Estimated by a model fitted to DFT

Si-I, Bi_Si-Na_i pair; ML-estimated HSE06; neutral binding energy 0.18 eV